NiGa₂O₄ (nickel gallium oxide) (space group No. 164) was studied in ML-r2SCAN+rVV10 and PBEsol+U, where its electronic part of the relative permittivity (εel) equals 4.33. SrCaTi₂O₆ (space group No. 146) was studied in ML-HSE06, on the structure from r2SCAN, where its ion-clamped dielectric constant from the HSE06 hybrid functional equals 4.49. Within ML-r2SCAN, KOH·H₂O (space group No. 36) is found to have an electronic part of the relative permittivity (εel) of 2.22. γ-tristrontium tungstate was studied in ML-r2SCANh, where its electronic part of the relative permittivity (εel) equals 3.68. Cu2CdGeSe2S2 (space group Fmm2) was studied in ML-HSE06, where its electronic part of the relative permittivity (εel) equals 7.61. Within ML-r2SCAN, LiAg₇Cd₁₆Al₈S₃₂ (space group No. 121) is found to have a r2SCAN-calculated ε_inf of 5.30. Within ML-r2SCAN, TcTe₂ (technetium ditelluride) (space group No. 14) is found to have an electronic part of the relative permittivity (εel) of 18.0. MgHg(SeO4)2 (space group C2/m) was studied in ML-HSE06, where its electronic part of the relative permittivity (εel) equals 3.01. Within ML-r2SCAN+U and HSE06, Sr6GaCr(BO3)6 (space group R-3) is found to have an electronic part of the relative permittivity (εel) of 3.08. Dy₂Zn(SO₄)₂(WO₃)₂ (space group No. 2) was studied in ML-HSE06, where its electronic part of the relative permittivity (εel) equals 3.43. Within ML-HSE06, SrAl4O7 (space group C2/c) is found to have an electronic part of the relative permittivity (εel) of 2.61. MgAlO(BO₃) (space group No. 62) was studied in ML-r2SCAN, where its electronic part of the relative permittivity (εel) equals 2.83.